AcNa2SiO6 (space group P21/c)
functional: ML-DFT-HSE06
predicted band-gap energy: 2.7 eV